| Compound | Symmetry | Case | Method | Remark | ε(0/1-) − E_v [eV] |
|---|---|---|---|---|---|
| Sr7Ti(BO3)6 | R-3, rhombohedral | Ni replacing Ti | ML-hybrid DFT (HSE06) | further charges may be stable | 1.0 |
| BaGeO3 | C2/c | Sb on Ge's site | ML-DD-RSH-CAM | further charges may be stable | 5.3 |
| orthorhombic Bi2SiO5 | Cmc21, orthorhombic | Nb replacing Si | ML-r²SCAN with HSE06 band edges | further charges may be stable | 3.6 |
| NaErO2 | C2/c, monoclinic | S replacing O | ML-hybrid DFT (HSE06) | further charges may be stable; 4f levels left out | 6.0 |
| Er3CuSnS7 | P63, hexagonal | Zr replacing Er | ML-hybrid DFT (HSE06) | further charges may be stable; 4f levels left out | 2.2 |
| La4Hf3O12 | P1, triclinic | O monovacancy | ML-DD-RSH-CAM | further charges may be stable | 5.9 |
| ZnAs2 | P43212, tetragonal | C replacing As | ML-hybrid DFT (HSE06) | further charges may be stable | 0.2 |
| Mg2AsF | I41/amd, tetragonal | antisite As on the F sublattice | ML-hybrid DFT (HSE06) | further charges may be stable | 1.6 |